Predictions of a model fitted to DFT (not calculations):

Crystal, Theory, Remark, Result
"tetragonal Zr3GeO8 (001) deposited on cubic PbS (100), coincidence cell 2", ML-r2SCAN+rVV10 with HSE06 band edges, -, VBO (Zr3GeO8 relative to PbS) -3.70 eV
Pnma YF3(101) on C2/c SnNb2O6(100), ML-r2SCAN+rVV10 with HSE06 band edges, -, VBO (YF3 relative to SnNb2O6) -5.21 eV
F-43m InSb(110) on P42/mnm CoF2(100), ML-r2SCAN+rVV10 with HSE06 band edges, -, VBO (InSb relative to CoF2) 2.75 eV
P-31m SrSb2O6(10-12) on R-3c RhF3(01-12), ML-r2SCAN+rVV10 with HSE06 band edges, -, VBO (SrSb2O6 relative to RhF3) -0.91 eV
cubic CsPbF3 (100) deposited on pyrochlore Ca2Nb2O7 (110), ML-r2SCAN+rVV10 with HSE06 band edges, -, VBO (CsPbF3 relative to Ca2Nb2O7) 0.88 eV
R3m GeTe(11-20) on I4/mcm Ba3TiS5(001), ML-r2SCAN+rVV10 with HSE06 band edges, -, VBO (GeTe relative to Ba3TiS5) 1.06 eV
Fm-3m Li3Sb(110) on Ia-3 In2O3(100), ML-r2SCAN+rVV10 with HSE06 band edges, -, VBO (Li3Sb relative to In2O3) 3.27 eV
β-TeO3 (12-32) deposited on tetragonal AgGaS2 (110), ML-r2SCAN+rVV10 with HSE06 band edges, -, VBO (TeO3 relative to AgGaS2) -2.46 eV
R-3m Ba3Nb2O8(0001) on P63/mmc InGaO3(0001), ML-r2SCAN+rVV10 with HSE06 band edges, -, VBO (Ba3Nb2O8 relative to InGaO3) 2.34 eV
tetragonal CuAlSe2 (110) deposited on cubic CoAl2O4 (110), ML-r2SCAN+rVV10 with HSE06 band edges, -, VBO (CuAlSe2 relative to CoAl2O4) 1.67 eV
"PbFCl-type NdOCl (001) deposited on orthorhombic LaScO3 (001), coincidence cell 2", ML-r2SCAN+rVV10 with HSE06 band edges, 4f levels left out, VBO (NdOCl relative to LaScO3) -0.80 eV
orthorhombic Ca3GeO (110) deposited on orthorhombic YBO3 (100), ML-r2SCAN+rVV10 with HSE06 band edges, -, VBO (Ca3GeO relative to YBO3) 5.14 eV
"Fm-3m PbTe(100) on Fd-3m MgAl2O4(110), fit 2", ML-r2SCAN+rVV10 with HSE06 band edges, -, VBO (PbTe relative to MgAl2O4) 3.22 eV
orthorhombic Cs2Se3 (110) deposited on trigonal SnS2 (0001), ML-r2SCAN+rVV10 with HSE06 band edges, -, VBO (Cs2Se3 relative to SnS2) 1.70 eV
orthorhombic InBr (010) deposited on hexagonal MoSe2 (0001), ML-r2SCAN+rVV10 with HSE06 band edges, -, VBO (InBr relative to MoSe2) 0.69 eV
P-AuBr (001) deposited on hexagonal MoS2 (0001), ML-r2SCAN+rVV10 with HSE06 band edges, -, VBO (AuBr relative to MoS2) -0.12 eV
defect chalcopyrite ZnAl2Se4 (001) deposited on monoclinic AlWO4 (20-1), ML-r2SCAN+rVV10 with HSE06 band edges, -, VBO (ZnAl2Se4 relative to AlWO4) 1.30 eV
CsCl-type TlCl (100) deposited on hexagonal WSe2 (0001), ML-r2SCAN+rVV10 with HSE06 band edges, -, VBO (TlCl relative to WSe2) -0.12 eV
cubic Si (100) deposited on cubic ZnGa2O4 (110), ML-r2SCAN+rVV10 with HSE06 band edges, -, VBO (Si relative to ZnGa2O4) 3.42 eV
tetragonal InGaP2 (100) [zincblende (110)] deposited on β-BaCu4S3 (010), ML-r2SCAN+rVV10 with HSE06 band edges, -, VBO (InGaP2 relative to BaCu4S3) -0.27 eV
P41212 SiO2(101) on Fm-3m Li2O(111), ML-r2SCAN+rVV10 with HSE06 band edges, -, VBO (SiO2 relative to Li2O) -2.38 eV
tetragonal AlInAs2 (001) [zincblende (100)] deposited on orthorhombic ZnGeN2 (010), ML-r2SCAN+rVV10 with HSE06 band edges, -, VBO (AlInAs2 relative to ZnGeN2) 1.11 eV
"orthorhombic GeSe (100) deposited on trigonal La2O3 (0001), coincidence cell 4", ML-r2SCAN+rVV10 with HSE06 band edges, -, VBO (GeSe relative to La2O3) 2.25 eV
Pnma Sr3GeO(100) on Cmc21 K2S3(010), ML-r2SCAN+rVV10 with HSE06 band edges, -, VBO (Sr3GeO relative to K2S3) 1.98 eV
rhombohedral CaSnF6 (11-20) deposited on cubic BaSe (100), ML-r2SCAN+rVV10 with HSE06 band edges, -, VBO (CaSnF6 relative to BaSe) -5.85 eV
tetragonal PbClF (001) deposited on triclinic Ca2V2O7 (001), ML-r2SCAN+rVV10 with HSE06 band edges, -, VBO (PbClF relative to Ca2V2O7) 0.53 eV
rhombohedral AlF3 (10-14) deposited on orthorhombic AgCuS (010), ML-r2SCAN+rVV10 with HSE06 band edges, -, VBO (AlF3 relative to AgCuS) -6.57 eV
orthorhombic antiperovskite Ba3GeO (010) deposited on half-Heusler LiZnP (110), ML-r2SCAN+rVV10 with HSE06 band edges, -, VBO (Ba3GeO relative to LiZnP) 0.82 eV
hexagonal MoS2 (0001) deposited on cubic CaO (100), ML-r2SCAN+rVV10 with HSE06 band edges, -, VBO (MoS2 relative to CaO) -0.02 eV
orthorhombic GeS (001) deposited on orthorhombic Sr2Ta2O7 (010), ML-r2SCAN+rVV10 with HSE06 band edges, -, VBO (GeS relative to Sr2Ta2O7) 2.71 eV
rhombohedral NaTlO2 (10-14) deposited on monoclinic AlWO4 (20-1), ML-r2SCAN+rVV10 with HSE06 band edges, -, VBO (NaTlO2 relative to AlWO4) -0.05 eV
tetragonal Cu2S (101) deposited on β-Ba2TiO4 (10-1), ML-r2SCAN+rVV10 with HSE06 band edges, -, VBO (Cu2S relative to Ba2TiO4) 2.20 eV